compound; functional; remark; unrelaxed W_sep [J m-2]
Cd3Os on amorphous ZrO2; ML-r²SCAN; a learned potential made the glass; 0.6
crystalline MoPb/a-HfO2; ML-r²SCAN; a learned potential made the glass; 0.6
crystalline HfWC2/a-HfO2, with 2 interfacial O atoms per nm²; ML-r²SCAN; a learned potential made the glass; 3.8
AgPb/a-Al2O3, with 4.5 interfacial O atoms per nm²; ML-r²SCAN; a learned potential made the glass; 2.1